ML-HSE06 + SOC gives In0.75Ga0.25Sb/In0.4375Al0.5625As on MgS(110) (remark: this method failed a lab check) a conduction band offset ΔEc (positive if lower in the first layer) of 0.5 eV.

ML-HSE06 + SOC gives the junction between Al0.625Ga0.375As0.0625Sb0.9375 and In0.1875Al0.8125As0.5625Sb0.4375, pseudomorphic on In0.9375Ga0.0625As(110) (remark: this method failed a lab check) a conduction band offset ΔEc (positive if lower in the first layer) of -0.2 eV.

ML-HSE06 + SOC gives Cd0.875Mg0.125Te/Hg0.0625Cd0.4375Mg0.5Te on Zn0.0625Mg0.9375Te(001) (remark: this method failed a lab check) a conduction band offset ΔEc (positive if lower in the first layer) of 0.3 eV.

ML-HSE06 + SOC predicts that the junction between Al0.9375Ga0.0625As0.3125Sb0.6875 and In0.625Al0.375As0.875P0.125, pseudomorphic on In0.625Al0.375As(001) (remark: this method failed a lab check) has a conduction band offset ΔEc (positive if lower in the first layer) of -0.6 eV.

ML-HSE06 + SOC gives the junction between GaAs1−xPx (x = 0.375) and InxGa1−xAs (x = 0.0625), pseudomorphic on GaAs(001) (remark: this method failed a lab check) a conduction band offset ΔEc (positive if lower in the first layer) of -0.3 eV.

ML-HSE06 + SOC predicts that the junction between GaP and GaAs, pseudomorphic on GaP(001) (remark: this method failed a lab check) has a conduction band offset ΔEc (positive if lower in the first layer) of -0.1 eV.

ML-HSE06 + SOC predicts that the junction between AlxGa1−xAs (x = 0.75) and AlAs1−xSbx (x = 0.5625), pseudomorphic on GaAs(001) (remark: this method failed a lab check) has a conduction band offset ΔEc (positive if lower in the first layer) of -0.2 eV.

ML-HSE06 + SOC predicts that GaP0.5625Sb0.4375/Si0.6875Ge0.3125 on Si0.75Ge0.25(110) (remark: this method failed a lab check) has a conduction band offset ΔEc (positive if lower in the first layer) of 0.0 eV.

ML-HSE06 + SOC gives the junction between Si1−xGex (x = 0.3125) and Sn, pseudomorphic on Si(001) (remark: this method failed a lab check) a conduction band offset ΔEc (positive if lower in the first layer) of 0.1 eV.

ML-HSE06 + SOC predicts that the junction between InxGa1−xAs (x = 0.6875) and Hg0.125Cd0.875S0.6875Se0.3125, pseudomorphic on GaAs(001) (remark: this method failed a lab check) has a conduction band offset ΔEc (positive if lower in the first layer) of -0.2 eV.

ML-HSE06 + SOC predicts that the junction between CdS1−xTex (x = 0.875) and Cd0.875Mg0.125Se0.375Te0.625, pseudomorphic on CdTe(001) (remark: this method failed a lab check) has a conduction band offset ΔEc (positive if lower in the first layer) of 0.0 eV.

ML-HSE06 + SOC predicts that Si0.15625Ge0.84375/Si0.96875Ge0.03125 on Si0.5Ge0.5(001) (remark: this method failed a lab check) has a conduction band offset ΔEc (positive if lower in the first layer) of -0.6 eV.

ML-HSE06 + SOC predicts that the junction between GaAs and ZnxMg1−xS (x = 0.375), pseudomorphic on GaAs(001) (remark: this method failed a lab check) has a conduction band offset ΔEc (positive if lower in the first layer) of 0.4 eV.

ML-HSE06 + SOC gives the junction between InxAl1−xAs (x = 0.25) and InxGa1−xAs (x = 0.125), pseudomorphic on GaP(001) (remark: this method failed a lab check) a conduction band offset ΔEc (positive if lower in the first layer) of 0.2 eV.

ML-HSE06 + SOC gives the junction between Zn0.9375Mg0.0625S0.25Te0.75 and InxGa1−xAs (x = 0.9375), pseudomorphic on InP(001) (remark: this method failed a lab check) a conduction band offset ΔEc (positive if lower in the first layer) of -1.2 eV.

ML-HSE06 + SOC predicts that the junction between AlxGa1−xN (x = 0.3125) and In0.1875Al0.5625Ga0.25N, pseudomorphic on GaN(0001) (remark: this method failed a lab check) has a conduction band offset ΔEc (positive if lower in the first layer) of -0.3 eV.

ML-HSE06 + SOC gives the junction between In0.75Ga0.25As0.8125Sb0.1875 and ZnxMg1−xSe (x = 0.5625), pseudomorphic on Si0.4375Ge0.5625(001) (remark: this method failed a lab check) a conduction band offset ΔEc (positive if lower in the first layer) of 0.7 eV.

ML-HSE06 + SOC predicts that Si0.125Ge0.875/Si0.9375Ge0.0625 on GaAs(110) (remark: this method failed a lab check) has a conduction band offset ΔEc (positive if lower in the first layer) of -0.4 eV.

ML-HSE06 + SOC gives the junction between Hg0.3125Zn0.6875S0.3125Se0.6875 and Ge, pseudomorphic on In0.25Ga0.75As(001) (remark: this method failed a lab check) a conduction band offset ΔEc (positive if lower in the first layer) of 0.2 eV.

ML-HSE06 + SOC gives the junction between In0.5625Al0.1875Ga0.25As and InxGa1−xP (x = 0.9375), pseudomorphic on InAs0.6875Sb0.3125(001) (remark: this method failed a lab check) a conduction band offset ΔEc (positive if lower in the first layer) of 0.2 eV.

ML-HSE06 + SOC predicts that the junction between Zn0.125Cd0.875S0.25Se0.75 and InxAl1−xSb (x = 0.0625), pseudomorphic on InP(001) (remark: this method failed a lab check) has a conduction band offset ΔEc (positive if lower in the first layer) of 1.0 eV.

ML-HSE06 + SOC gives the junction between In0.125Al0.0625Ga0.8125As and AlxGa1−xAs (x = 0.5), pseudomorphic on GaAs(001) (remark: this method failed a lab check) a conduction band offset ΔEc (positive if lower in the first layer) of 0.5 eV.

ML-HSE06 + SOC predicts that the junction between GaAs1−xSbx (x = 0.3125) and GaAs1−xSbx (x = 0.8125), pseudomorphic on GaAs(001) (remark: this method failed a lab check) has a conduction band offset ΔEc (positive if lower in the first layer) of 0.1 eV.

ML-HSE06 + SOC predicts that the junction between In0.375Ga0.625As0.3125P0.6875 and InP, pseudomorphic on Al0.875Ga0.125As(001) (remark: this method failed a lab check) has a conduction band offset ΔEc (positive if lower in the first layer) of -0.2 eV.